Machine-learning estimates for real and hypothetical materials.

[ML-r2SCAN+rVV10] rhombohedral Y2C(0001) covered by body-centered tetragonal In(110) (remark: this method failed a lab check): work of separation = 2.2 J m⁻²
[ML-r2SCAN+rVV10] cubic ScNiBi(110) covered by hexagonal InGaO3(0001) (remark: this method failed a lab check): work of separation = 2.0 J m⁻²